| Formula | Method | Remark | Unrelaxed work of separation [J/m²] |
|---|---|---|---|
| BiTa on amorphous HfO2 with 2 O/nm² between them | ML-r2SCAN | a learned potential made the glass | 1.28 |
| film of CaNb on a-Al2O3 | ML-r2SCAN | a learned potential made the glass | 2.63 |
| film of crystalline W3TiSc4 on a-ZrO2 | ML-r2SCAN | a learned potential made the glass | 4.73 |
| Ir3Pd on amorphous HfO2 | ML-r2SCAN | a learned potential made the glass | 1.57 |
| Cu3Mn on amorphous HfO2 | ML-r2SCAN | a learned potential made the glass | 1.27 |
| film of crystalline NiCr on a-ZrO2 | ML-r2SCAN | a learned potential made the glass | 2.97 |
| film of Ba3Ru on a-Al2O3 | ML-r2SCAN | a learned potential made the glass | 2.15 |
| film of Zn3Co on a-SiO2 | ML-r2SCAN | a learned potential made the glass | 0.15 |
| film of Sr3Mo on a-HfO2 | ML-r2SCAN | a learned potential made the glass | 2.67 |
| Zn3Ta on amorphous HfO2 | ML-r2SCAN | a learned potential made the glass | 1.18 |
| film of Ag3Mo on a-ZrO2 | ML-r2SCAN | a learned potential made the glass | 0.71 |
| film of crystalline NbTaN2 on a-HfO2 | ML-r2SCAN | a learned potential made the glass | 1.46 |
| film of VN on a-ZrO2 | ML-r2SCAN | a learned potential made the glass | 2.05 |
| film of IrPt on a-HfO2, with 2 O/nm² at the interface | ML-r2SCAN | a learned potential made the glass | 1.96 |
| largely disordered Al on amorphous ZrO2 | ML-r2SCAN | a learned potential made the glass | 2.26 |
| film of Fe3La on a-HfO2, with 2 O/nm² at the interface | ML-r2SCAN | a learned potential made the glass | 2.84 |
| crystalline Al3Tc on amorphous ZrO2 | ML-r2SCAN | a learned potential made the glass | 2.23 |
| film of Os3Co on a-ZrO2 | ML-r2SCAN | a learned potential made the glass | 2.29 |
| film of Y3Al on a-SiO2 | ML-r2SCAN | a learned potential made the glass | 3.29 |
| film of crystalline PdC on a-HfO2, with 4.5 O/nm² at the interface | ML-r2SCAN | a learned potential made the glass | 2.79 |
| film of Co3Lu on a-ZrO2 | ML-r2SCAN | a learned potential made the glass | 3.38 |
| film of Sb3Ni on a-ZrO2 | ML-r2SCAN | a learned potential made the glass | 0.23 |
| film of crystalline NbAgN2 on a-ZrO2 | ML-r2SCAN | a learned potential made the glass | 1.89 |
| film of crystalline Pt3Hf on a-HfO2, with 2 O/nm² at the interface | ML-r2SCAN | a learned potential made the glass | 3.76 |
| film of crystalline IrMo on a-ZrO2 | ML-r2SCAN | a learned potential made the glass | 2.99 |
| film of crystalline WC on a-HfSiO4, with 4.5 O/nm² at the interface | ML-r2SCAN | a learned potential made the glass | 1.86 |
| film of LaIn on a-SiO2 | ML-r2SCAN | a learned potential made the glass | 2.00 |
| film of W3Os on a-SiO2 | ML-r2SCAN | a learned potential made the glass | 1.72 |
| Zr3Ti on amorphous Al2O3 with 2 O/nm² between them | ML-r2SCAN | a learned potential made the glass | 3.41 |
| film of Ag3Al on a-Al2O3 | ML-r2SCAN | a learned potential made the glass | 0.89 |
| film of crystalline Mo3HfC4 on a-ZrO2 | ML-r2SCAN | a learned potential made the glass | 1.83 |
| film of crystalline TiIr on a-HfSiO4 | ML-r2SCAN | a learned potential made the glass | 2.74 |